Machine-learning estimates, not calculations

formula & functional & remark & result \\
\hline
C15 YRh$_{2}$(111) deposited on cubic Rb$_{2}$O(110) & ML-predicted r2SCAN+rVV10 & this method failed a lab check: work of separation & work of separation (WoS) 1.67 J/m^2 \\
defect chalcopyrite ZnIn$_{2}$Te$_{4}$(100) deposited on cubic ScNiSb(100) & ML-predicted r2SCAN+rVV10 & - & work of separation (WoS) 1.35 J/m^2 \\
Sr(111)/BaO-terminated BaTiO$_{3}$(001) & ML-predicted r2SCAN+rVV10 & this method failed a lab check: a work of adhesion's change between two substrates & interfacial cleavage energy 0.44 J/m^2 \\
Ti(0001)/Pd$_{2}$Si(11−21) & ML-predicted r2SCAN+rVV10 & this method has passed no lab check, and failed one on pairs that react & interfacial cleavage energy 4.18 J/m^2 \\
Ru(0001) on HfO2(101) (tetragonal zirconia structure) & ML-predicted r2SCAN+rVV10 & this method failed a lab check: a work of adhesion's change between two substrates & interfacial cleavage energy 1.68 J/m^2 \\
TiSi$_{2}$(001) [Fddd] deposited on hexagonal NbB$_{2}$(0001) & ML-predicted r2SCAN+rVV10 & - & work of separation (WoS) 4.81 J/m^2 \\
CsCl-type TmTl(110) deposited on pyrochlore Bi$_{2}$Ru$_{2}$O$_{7}$(110) & ML-predicted r2SCAN+rVV10 & - & work of separation (WoS) 3.79 J/m^2 \\
antifluorite Ir$_{2}$P(110) deposited on tetragonal NbPd$_{3}$(112) & ML-predicted r2SCAN+rVV10 & - & work of separation (WoS) 3.93 J/m^2 \\
I4/mmm Ca2ZnN2(110) on Pnma BiCuS2(001) & ML-predicted r2SCAN+rVV10 & - & work of separation (WoS) 0.8 J/m^2 \\
hexagonal AlB$_{2}$(10-11) deposited on orthorhombic CaB$_{2}$O$_{4}$(001) & ML-predicted r2SCAN+rVV10 & this method failed a lab check: work of separation & work of separation (WoS) 0.77 J/m^2 \\
P63/mmc Tc(10-10) on F-43m CdS(110) & ML-predicted r2SCAN+rVV10 & this method failed a lab check: work of separation & work of separation (WoS) 2.01 J/m^2 \\
Pm-3n V3Sb(100) on Pnma Ni2Si(001) & ML-predicted r2SCAN+rVV10 & - & work of separation (WoS) 4.16 J/m^2 \\